Task: estimate the ML-r2SCAN+U and HSE06 result for triclinic Ca1 Ge5 Mn4 S15 (P-1, No. 2).
Answer: static k value 11

Task: estimate the ML-r2SCAN+U and PBEsol+U result for triclinic B1 Fe2 O6 Rh1 (P-1, No. 2).
Answer: static k value 17

Q: What does ML-r2SCAN and r2SCAN+rVV10 give for TlAuHfO5 (Ima2)?
A: The static k value is 18.

Q: What does ML-r2SCAN+U and HSE06 give for langasite-type Ba3Fe3NbSi2O14?
A: The static k value is 15.

Q: What does ML-r2SCAN and r2SCAN+rVV10 give for monoclinic K3 Lu3 Pb6 S8 Se4 (C2/c, No. 15)?
A: The static k value is 41.

Q: What does ML-HSE give for Li2LaTaTe2Se2 (Cmm2)?
A: The static k value is 13.

Task: estimate the ML-r²SCAN result for Tl2AlF9 (P321).
Answer: static k value 8

Q: What does ML-r2SCANh give for Hf15SnO32 (Im-3m)?
A: The static k value is 28.

Q: What does ML-r²SCAN give for tetragonal O8 Pb1 Ti1 W2 (P4_2/m, No. 84)?
A: The static k value is 47.

Q: What does ML-r²SCAN give for trigonal Ge2 K2 O7 Sr2 (P-3, No. 147)?
A: The static k value is 10.

Task: estimate the ML-r²SCAN result for monoclinic Al3 Mo2 O12 Sc1 (P2/c, No. 13).
Answer: static k value 23

Task: estimate the ML-r2SCAN and r2SCAN+rVV10 result for BaHI (P4/nmm).
Answer: static k value 9

Q: What does ML-r2SCAN and r2SCAN+rVV10 give for monoclinic Cr2 O8 Sn1 (C2/m, No. 12)?
A: The static k value is 9.

Task: estimate the ML-r²SCAN result for tetragonal Be3 Pt8 S11 (P4/n, No. 85).
Answer: static k value 12

Task: estimate the ML-r2SCANh result for TlGeSe3 (P-1).
Answer: static k value 21

Q: What does ML-r2SCAN+U and HSE06 give for orthorhombic Be1 Ni1 O12 P4 (Amm2, No. 38)?
A: The static k value is 4.7.

Task: estimate the ML-r²SCAN result for triclinic NiMoO4·H2O (P-1, No. 2).
Answer: static k value 7

Task: estimate the ML-r2SCAN+rVV10 and HSE06 result for monoclinic C4H12Cl2FeSe4 (P2_1/m, No. 11).
Answer: static k value 5.0

Task: estimate the ML-r²SCAN result for orthorhombic Ho3 O7 Ta1 (Ama2, No. 40).
Answer: static k value 23

Task: estimate the ML-PBEsol+U result for triclinic Ca2 Cr3 Mn7 O8 P4 Se14 (P-1, No. 2).
Answer: static k value 14

Q: What does ML-r2SCAN and r2SCAN+rVV10 give for Li2SiTe3 (Cc)?
A: The static k value is 8.

Q: What does ML-r2SCAN and r2SCAN+rVV10 give for Ba2OSe (P4/nmm)?
A: The static k value is 17.

Task: estimate the ML-r2SCAN+U and HSE06 result for Y5Mo2O12 (C2).
Answer: static k value 16

Task: estimate the ML-HSE result for tetragonal O2 Te1 Tm2 (I4/mmm, No. 139).
Answer: static k value 24

Task: estimate the ML-r²SCAN result for Cd2Bi10Se10S7 (Pnma).
Answer: static k value 65

Q: What does ML-PBE0 give for monoclinic Hf1 O4 Sn1 (P2/c, No. 13)?
A: The static k value is 15.

Q: What does ML-r²SCAN give for rhombohedral Ba1 O6 Ta2 (R-3, No. 148)?
A: The static k value is 16.

Task: estimate the ML-r²SCAN result for monoclinic Ba2 Ga1 O3 (Pc, No. 7).
Answer: static k value 19

Task: estimate the ML-r2SCAN and HSE06 result for triclinic Ca1 Mn2 O12 Si4 (P-1, No. 2).
Answer: static k value 8

Q: What does ML-PBEsol+U give for Cd2ClF3 (Cmcm)?
A: The static k value is 8.

Task: estimate the ML-r²SCAN result for hexagonal F3 Fr1 Ni1 (P6_3/mmc, No. 194).
Answer: static k value 7

Q: What does ML-r²SCAN give for tetragonal Al1 Ba1 La1 O6 Ti1 (P4mm, No. 99)?
A: The static k value is 37.